Estimated by a model fitted to DFT

ML-estimated r²SCAN+rVV10 run on Zr5Al3C(10-11) on CaIn2P2(10-12) (remark: this method failed a lab check: work of separation) finished: work per unit area to separate the interface into two free surfaces = 2.4 J/m²
ML-estimated r²SCAN+rVV10 run on Fm-3m PtSn2(110) on P63/mmc NbSe2(0001) finished: work per unit area to separate the interface into two free surfaces = 0.65 J/m²
ML-estimated r²SCAN+rVV10 run on Ta2C(0001) on hexagonal Co(10-11) finished: work per unit area to separate the interface into two free surfaces = 5.2 J/m²
ML-estimated r²SCAN+rVV10 run on Pm-3m TbZn(100) on P63/mmc Na3Sb(0001) (remark: this method failed a lab check: work of separation) finished: work per unit area to separate the interface into two free surfaces = 0.97 J/m²
ML-estimated r²SCAN+rVV10 run on MnPt(110) on SrIn2P2(10-10) (remark: this method failed a lab check: work of separation) finished: work per unit area to separate the interface into two free surfaces = 1.76 J/m²
ML-estimated r²SCAN+rVV10 run on K2Te(110) on CdTe(110) finished: work per unit area to separate the interface into two free surfaces = 0.43 J/m²
ML-estimated r²SCAN+rVV10 run on P63/mmc TiSe(10-10) on I4/mmm TiAl3(112) finished: work per unit area to separate the interface into two free surfaces = 1.51 J/m²
ML-estimated r²SCAN+rVV10 run on BiCuS2(001) on LaAsTe(001) finished: work per unit area to separate the interface into two free surfaces = 0.67 J/m²
ML-estimated r²SCAN+rVV10 run on K2Pt(111) on GaS(0001) finished: work per unit area to separate the interface into two free surfaces = 0.28 J/m²
ML-estimated r²SCAN+rVV10 run on Co2Si(001) on RbBr(100) (remark: this method failed a lab check: work of separation) finished: work per unit area to separate the interface into two free surfaces = 0.52 J/m²
ML-estimated r²SCAN+rVV10 run on VN(100) on Mg3NF3(100) (remark: this method failed a lab check: work of separation) finished: work per unit area to separate the interface into two free surfaces = 2.37 J/m²
ML-estimated r²SCAN+rVV10 run on LaPt2(111) on Co2MnSi(211) finished: work per unit area to separate the interface into two free surfaces = 3.05 J/m²